# Surrogate-model predictions (not calculations)

With ML-r2SCAN+rVV10, we obtain for Sr3Si2P4 (P21/c) a largest frequency gap in the phonon band structure of 60 cm⁻¹. Calculations on CoCrMnSi (F-43m) with ML-r2SCAN yield a largest frequency gap in the phonon band structure of 6 cm⁻¹. Calculations on Fr3Y2Br9 (R-3c) with ML-r2SCAN+rVV10 yield a largest frequency gap in the phonon band structure of 42 cm⁻¹. Calculations on Ag3Th2Y3S10 (P-1) with ML-r2SCAN yield a largest frequency gap in the phonon band structure of 7 cm⁻¹. With ML-r2SCAN, we obtain for SrBiO4B (C2/m) a largest frequency gap in the phonon band structure of 303 cm⁻¹. With ML-r2SCAN, we obtain for MnGaSn6Pd13S14 (P4mm) a largest frequency gap in the phonon band structure of 28 cm⁻¹. With ML-r2SCAN, we obtain for Ba2PdV2O8 (C2/m) a largest frequency gap in the phonon band structure of 171 cm⁻¹. With ML-r2SCAN+rVV10, we obtain for AuCsS (Pmma) a largest frequency gap in the phonon band structure of 110 cm⁻¹. Calculations on BaRbF3 (Pm) with ML-r2SCAN yield a largest frequency gap in the phonon band structure of 16 cm⁻¹. With ML-r2SCAN, we obtain for CrInS3 (Cmme) a largest frequency gap in the phonon band structure of 5 cm⁻¹. Calculations on ZnTeO3 (Pbca) with ML-r2SCAN yield a largest frequency gap in the phonon band structure of 95 cm⁻¹. Calculations on Zr4ScTaCu4C6 (I4/mmm) with ML-r2SCAN yield a largest frequency gap in the phonon band structure of 136 cm⁻¹. With ML-r2SCAN, we obtain for Mo2AlO7F (P2/c) a largest frequency gap in the phonon band structure of 27 cm⁻¹. With ML-r2SCAN, we obtain for PtFeTi2P2 (I-42d) a largest frequency gap in the phonon band structure of 13 cm⁻¹. Calculations on Sc18Mg2S4O41 (C2) with ML-r2SCAN yield a largest frequency gap in the phonon band structure of 73 cm⁻¹. With ML-r2SCAN, we obtain for MgSiSbP (Cc) a largest frequency gap in the phonon band structure of 35 cm⁻¹. Calculations on YCu2Sn (Fm-3m) with ML-r2SCAN yield a largest frequency gap in the phonon band structure of 4 cm⁻¹. Calculations on ScOI (P4/nmm) with ML-r2SCAN+rVV10 yield a largest frequency gap in the phonon band structure of 25 cm⁻¹. Calculations on NaSbS2 (R-3m) with ML-r2SCAN yield a largest frequency gap in the phonon band structure of 3 cm⁻¹. With ML-r2SCAN, we obtain for MoZnCa2O6 (P21/c) a largest frequency gap in the phonon band structure of 78 cm⁻¹. With ML-r2SCAN, we obtain for ZnLa3O6 (P1) a largest frequency gap in the phonon band structure of 33 cm⁻¹. With ML-r2SCAN, we obtain for HgGeF5 (P-1) a largest frequency gap in the phonon band structure of 40 cm⁻¹. Calculations on MgSrF4 (I41/a) with ML-r2SCAN yield a largest frequency gap in the phonon band structure of 51 cm⁻¹. With ML-r2SCAN, we obtain for Zn5Ni6Fe (Cmmm) a largest frequency gap in the phonon band structure of 0 cm⁻¹.